Neural-network predictions for real and hypothetical materials (not first-principles results).

We ran ML-r2SCAN+rVV10 on a cubic La₂O₃ (110)/MgGeAs₂ (100) stack (remark: this method failed a lab check) and found that its work of separation is 1.21 J/m².